Estimates, from a fitted model

Columns: ML-estimated band-gap energy [electron volts]; ML-estimated formation enthalpy [eV/atom]; ML-estimated Debye temperature Θ_D [kelvins]; ML-estimated bulk modulus K [gigapascals]; ML-estimated static relative permittivity
Cs$_{5}$PtPb$_{6}$Br$_{21}$: 2.28 -1.21 100 11.4 13
Ca3Sb: 0.86 -0.77 270 34.1 16
Ba$_{0.1}$Ca$_{0.9}$HfSi$_{2}$O$_{7}$ (C2, no. 5): 6.97 -3.44 520 145 9
Ge$_{0.01}$Si$_{0.99}$O$_{2}$: 8.63 -3.14 580 40.4 4.5
K$_{0.05}$Tl$_{1.95}$O$_{3}$: 2.35 -0.83 250 141 19
Ag3SbS4: 1.47 -0.17 180 41.0 10
CdLaSe$_{2}$Br: 2.15 -1.63 190 44.0 17
TlBr$_{0.96}$I$_{0.04}$ (Pm$\bar{3}$m, no. 221): 2.74 -0.89 120 21.3 38
Nb$_{2.85}$Ta$_{0.15}$Br$_{8}$: 0.38 -1.12 180 24.8 8
Cs$_{2}$HfTeO$_{6}$: 3.82 -2.32 390 114 14
EuGaSe2O: 1.41 -1.88 230 60 15
Na1.97Cu0.03Cd2Se3 (C2/c): 2.13 -0.91 190 30.9 11
PtS$_{1.2}$O$_{0.8}$: 1.01 -0.47 240 66 13
Sr0.99Ba0.01Mo6O8: 0.76 -1.90 440 148 19
CeV$_{2}$SbO$_{8}$: 1.85 -2.64 410 103 16
BaFeTeF: 1.38 -2.10 210 48.1 13
Rb$_{0.25}$Tl$_{0.75}$SbTe$_{2}$: 0.39 -0.28 150 29.4 130
CsInSe$_{3}$: 2.04 -0.85 140 16.7 10
Bi$_{0.9}$Dy$_{0.1}$VO$_{4}$ (C2/c, no. 15): 2.64 -2.07 320 82 32
RbAsPbO$_{4}$: 3.89 -1.66 230 32.8 17
Tl$_{3}$AgSe$_{2}$: 0.63 -0.32 120 28.8 38
Li2CaNb2O7: 3.63 -2.92 540 111 41
MoAg2SeO6: 3.05 -1.14 210 46.9 11
BN$_{0.98}$S$_{0.02}$: 5.77 -1.34 1500 231 6.3